Values estimated by a neural network for known or invented materials

- Ca₃Zn₂Si₂Sn₄Au₄ (I-4m2, #119): ML-DFT-r2SCAN predicted E_gap 0.0 eV
- LiAm₇Ni₈O₁₆(O₂)₈ (P1, #1): ML-r2SCAN+U predicted E_gap 0.2 eV
- Zr4N3 (R-3m): ML-r2SCAN+rVV10 predicted E_gap 0.0 eV
- Ca₆Fe₃Si₆Ni₆Pt (Amm2, #38): ML-DFT-r2SCAN predicted E_gap 0.0 eV